1. Mn2YSiN in Cmcm: ML-DFT (r2SCAN) plasma energy ħω_p 1.90 eV
2. MgNd2Ac4B5 in Cmcm: ML-DFT (r2SCAN) plasma energy ħω_p 2.45 eV
3. SrZr0.25Hf0.75O3/KNbO3 on SrZrO3(001): an ML model of a dielectric-dependent hybrid + spin-orbit coupling (remark: this method failed a lab check) valence band offset (SrZr0.25Hf0.75O3 relative to KNbO3) -0.75 eV
4. P63/mmc BN(0001) on Fm-3m BaSe(100): ML-r²SCAN+rVV10 with HSE06 band edges valence band offset (BN relative to BaSe) -2.03 eV